Approximate values from a learned model for real and hypothetical materials (not first-principles results).

hexagonal CuNd3O7Sn [P6_3] / ML-r2SCAN+rVV10 / energy of formation -2.8 eV per atom
orthorhombic CsGaMg2S4 [Pmn2_1] / ML-evGW0 / predicted band gap 5.3 eV